Machine-learning estimates, not calculations

compound, space group, system, functional, remark, result
Si, -, pair made of B on a lattice site and the vanadium interstitial, ML-predicted HSE06, shallow levels aren't counted, (1+/0) donor level above the valence band 0.83 eV
cubic diamond (C), -, pair made of P on a lattice site and the Be interstitial, surrogate HSE06, -, "pair binding energy (P(C)^1+ + Be(i)^0 → (P(C)–Be(i))^1+, positive means attraction) 0.17 eV"
m-HfO2, -, pair made of C incorporated on the O sublattice and W incorporated on the Hf sublattice, ML-HSE06, -, "pair binding energy (C(O)^6+ + W(Hf)^2+ → (C(O)–W(Hf))^8+, positive means attraction) -2.31 eV"
tungstenite (WS2), P63/mmc, pair made of Re incorporated on the W sublattice and Zr incorporated on the W sublattice, surrogate HSE06, -, "pair binding energy (neutral defects, positive means attraction) 1.51 eV"
WSe2, P63/mmc, "B migration by the interstitial mechanism, bulk 2H, charge -1", ML-r2SCAN, -, migration barrier 1.18 eV
4H-SiC, P63mc, pair made of Se incorporated on the C sublattice and the Cr interstitial, ML-predicted HSE06, -, "pair binding energy (neutral defects, positive means attraction) 0.97 eV"
α-Al2O3, -, pair made of Fe incorporated on the Al sublattice and Zn incorporated on the Al sublattice, surrogate HSE06, shallow levels aren't counted, (1−/2−) double acceptor level above the valence band 4.78 eV
MgO, -, "Mg-vacancy-assisted migration of Mg-site Ba, -2 charge state", ML-HSE06, -, migration barrier 2.79 eV